According to ML-r2SCAN+rVV10 with HSE06 band edges, Fm-3m Co2FeAl(111) on P63mc GaN(10-10) (remark: this method failed a lab check) has a ΦBn of 1.16 eV. According to ML-r2SCAN+rVV10 with HSE06 band edges, IrSi (011) (Pnma) deposited on AlInAs2 (100) (P-4m2) [zincblende (110)] (remark: this method failed a lab check) has a ΦBn of 0.70 eV. At the ML-r2SCAN+rVV10 with HSE06 band edges level, Co (10-10) (P63/mmc) deposited on CaTiO3 (001) (Pnma) (remark: this method failed a lab check) shows a ΦBn of 0.30 eV. At the ML-r2SCAN+rVV10 with HSE06 band edges level, NbGa3 (001) (I4/mmm) deposited on V2WO8 (010) (Cmm2) (remark: this method failed a lab check) shows a ΦBn of -0.19 eV. According to ML-r2SCAN+rVV10 with HSE06 band edges, P4/nmm PaAs2(001) on P42/nmc Zn3P2(001) (remark: this method failed a lab check) has a ΦBn of 1.08 eV. At the ML-r2SCAN+rVV10 with HSE06 band edges level, TbMg (110) (Pm-3m) deposited on BaGeO3 (001) (P212121), fit 2 (remark: this method failed a lab check; 4f levels left out) shows a ΦBn of 0.19 eV. According to ML-r2SCAN+rVV10 with HSE06 band edges, I4/mcm CuAl2(110) on P63mc BeO(0001)A (remark: this method failed a lab check) has a ΦBn of 4.34 eV. According to ML-r2SCAN+rVV10 with HSE06 band edges, Au (111) (Fm-3m) deposited on CaZnF4 (112) (I41/a) (remark: this method failed a lab check) has a ΦBn of 3.15 eV. At the ML-r2SCAN+rVV10 with HSE06 band edges level, NiSi2 (110) (Fm-3m) deposited on Bi2Te2S (0001) (R-3m) (remark: this method failed a lab check) shows a ΦBn of -0.67 eV. According to ML-r2SCAN+rVV10 with HSE06 band edges, CuAl2 (101) (I4/mcm) deposited on GaAs (110) (F-43m) (remark: this method failed a lab check) has a ΦBn of 0.66 eV. According to ML-r2SCAN+rVV10 with HSE06 band edges, ZrN (100) (Fm-3m) deposited on Ba3TiS5 (001) (I4/mcm) (remark: this method failed a lab check) has a ΦBn of 0.28 eV. At the ML-r2SCAN+rVV10 with HSE06 band edges level, YSi2 (101) (I41/amd) deposited on KNO3 (11-20) (R3m) (remark: this method failed a lab check) shows a ΦBn of 0.87 eV. According to ML-r2SCAN+rVV10 with HSE06 band edges, Hf (0001) (P63/mmc) deposited on In4Se3 (010) (Pnnm) (remark: this method failed a lab check) has a ΦBn of 0.12 eV. According to ML-r2SCAN+rVV10 with HSE06 band edges, HfSiS (001) (P4/nmm) deposited on Tl2O (0001) (R-3m) (remark: this method failed a lab check) has a ΦBn of 0.28 eV. At the ML-r2SCAN+rVV10 with HSE06 band edges level, CrB4 (100) (Pnnm) deposited on ThNiSn (110) (F-43m) (remark: this method failed a lab check) shows a ΦBn of -0.04 eV. According to ML-r2SCAN+rVV10 with HSE06 band edges, ScAl3 (110) (Pm-3m) deposited on ZnP2 (001) (P43212) (remark: this method failed a lab check) has a ΦBn of 0.79 eV. According to ML-r2SCAN+rVV10 with HSE06 band edges, Ti (10-10) (P63/mmc) deposited on CdS (10-10) (P63mc) (remark: this method failed a lab check) has a ΦBn of 0.13 eV. According to ML-r2SCAN+rVV10 with HSE06 band edges, Pt (111) (Fm-3m) deposited on MoS2 (0001) (R3m) (remark: this method failed a lab check) has a ΦBn of 0.77 eV. According to ML-r2SCAN+rVV10 with HSE06 band edges, Ag (100) (Fm-3m) deposited on KBr (100) (Fm-3m) (remark: this method failed a lab check) has a ΦBn of 2.08 eV. At the ML-r2SCAN+rVV10 with HSE06 band edges level, Fm-3m Au(111) on Cmc21 K2S3(100) (remark: this method failed a lab check) shows a ΦBn of 1.09 eV. According to ML-r2SCAN+rVV10 with HSE06 band edges, HfSiS (001) (P4/nmm) deposited on Y3TaO7 (010) (C2221) (remark: this method failed a lab check) has a ΦBn of 2.02 eV. According to ML-r2SCAN+rVV10 with HSE06 band edges, Fm-3m Ir(111) on Pbam Bi2Al4O9(010) (remark: this method failed a lab check) has a ΦBn of 1.59 eV. According to ML-r2SCAN+rVV10 with HSE06 band edges, PtSe2 (0001) (P-3m1) deposited on La2Hf2O7 (110) (Fd-3m) (remark: this method failed a lab check) has a ΦBn of 3.98 eV. At the ML-r2SCAN+rVV10 with HSE06 band edges level, Mo (111) (Im-3m) deposited on GaPO4 (0001) (P3121) (remark: this method failed a lab check) shows a ΦBn of 2.02 eV.